Calculated results with some random noise added

## θ-Al2O3, vacancy of O next to a vacancy of O
approximate HSE06 results
energy released by the reaction v_O(0) + v_O(0) → v_O–v_O(0): 0.43 eV

## monoclinic HfO2, Ca_Hf-Ta_Hf pair
approximate HSE06 results
energy lowering upon pairing, Ca_Hf(-2) + Ta_Hf(+1) → Ca_Hf–Ta_Hf(-1): 0.53 eV